compound  symmetry  case  method  remark  result
Ba₂O₆PaV  Fm-3m  -  ML-r2SCAN shifted to the HSE06 gap  -  threshold energy for direct absorption of 1 per micrometer 3.40 eV
P6₃/m Ca₅P₃O₁₂F (11-20) on P4₂/nmc HfO₂ (101), coincidence cell 4  -  -  ML-r2SCAN+rVV10 with HSE06 band edges  -  conduction band offset (Ca₅P₃O₁₂F relative to HfO₂) 0.92 eV
Ca₂LaMoNO₅  P2₁  -  ML-r2SCAN  -  estimated smallest direct band-gap energy E_g,dir 2.96 eV
MgNSc₃  Pm-3m  -  ML-r2SCAN  -  formation energy with SOC -0.90 eV/atom
B₂Rh₂Sr  I4/mmm  -  ML-r2SCAN  -  lowest volume plasmon energy E_p 12.5 eV
BiNbSb  P31m  -  ML-r2SCAN  -  best-axis ρλ 34.5 ×10⁻¹⁶ Ω m²
NV₃  Pnma  -  ML-r2SCAN  -  best-axis ρλ 21.0 ×10⁻¹⁶ Ω m²
LaOBr (001) covered by Rh (001)  -  -  ML-r2SCAN+rVV10  -  interface distance d_int 2.34 Å
Rb2BaGeTe4  P213  -  ML-r2SCAN+rVV10  -  hole DOS mass m_dh 2.66 m₀
Hf₃Pd₄Ta  Im-3m  -  ML-r2SCAN  -  crystal density 13.5 g/cc
CoNa₆Se₄  P6₃mc  (11-20) slab  ML-r2SCAN+rVV10  -  estimated surface electronic gap 1.73 eV
AgGa₂Ru₂Y  P4mm  -  ML-r2SCAN  -  Im ε_inter at ħω = 0.75 eV 30.6
amorphous Fe₄₈Cr₆Si₁₂B₃₄  -  -  ML-r2SCAN  a learned potential made the glass  average bond length d_avg 2.373 Å
Ga₂O₈Si₂Sr  C2/c  H interstitial, in the growth that favours it most  ML-r2SCAN with HSE06 band edges  further charges may be stable  charge-state -1 formation energy (E_F at the VB maximum) 6.36 eV
Au₅GeZn₆  I4/m  -  ML-r2SCAN  -  plasmonic figure of merit −ε′/ε″ at 633 nm 1.17
Zn2InN  Pmm2  -  ML-r2SCAN  -  best-axis ρλ 11.2 ×10⁻¹⁶ Ω m²
La₅Ru₂W  I4/mcm  -  ML-r2SCAN  -  CIELAB lightness 82.6
P6₃/mmc Ti (10-10)/Pnma NiGe (011) interface  -  -  ML-r2SCAN+rVV10  -  contact potential difference (CPD) -0.76 eV
C₅Hf₄Zr  C2/m  -  ML-r2SCAN  -  transverse wave speed c_T 4.10 km/s
amorphous (SiO₂)₀.₅(BaO)₀.₄₁₃(Y₂O₃)₀.₀₈₇  -  -  ML-r2SCAN+rVV10  a learned potential made the glass  mean cation coordination number 5.71
Cu5Au5In2  C2/c  -  ML-r2SCAN  -  maximum Drude plasma frequency 7.24 eV
BaNi₂Ta₂  Cmcm  -  ML-r2SCAN  -  λ × ρ_0 18.1 ×10⁻¹⁶ Ω m²
IrPtSb₂ScZr  P1  -  ML-r2SCAN  -  highest electromechanical coupling k² in the thickness-shear mode 0.5 %
CoPb₄SSe₂  P2/m  -  ML-r2SCAN  -  solar absorptance α_s (opaque) 52.9 %
Mn₄MoNb  F-43m  -  ML-r2SCAN  -  net magnetic moment μ 0.001 μ_B/atom
Ba₂Cu₃Pd₂  C2/m  -  ML-r2SCAN  -  absorption cross section per unit volume of a small sphere in water from 700 to 1350 nm 7.55 μm²/μm³
As₃IrSn₄  I4₁/acd  -  ML-r2SCAN+rVV10  -  imaginary part of the dielectric function at 633 nm 25.8
CsNa₂O₂  Immm  neutral O-site vacancy  ML-r2SCAN+U  -  net moment change per monovacancy (ΔM_vac) -0.024 μB
BaBrF  P4/nmm  at 300 K  ML-r2SCAN+rVV10  -  thermal-conductivity-weighted median phonon group velocity 1.76 km/s
PtSb₄Te₃  Cmmm  -  ML-r2SCAN+rVV10  -  formation energy with SOC -0.15 eV/atom
ClCsO₃U  P2₁/m  -  ML-r2SCAN shifted to the HSE06 gap  -  threshold energy for direct absorption of 1 per micrometer 3.81 eV
CsF₆Mg  P-1  at 300 K  ML-r2SCAN  -  percentage contribution of tunneling to thermal conductivity 17.1